Machine-learning estimates, not calculations

C, K(C) diffusing via V(C) carrying total charge +1, diamond-cubic by estimated HSE06 → hopping barrier for long-range diffusion 8.43 eV
wurtzite GaN [P63mc], F on N's site next to Sn on Ga's site by ML-predicted HSE06 → pair binding energy at total charge +1 1.11 eV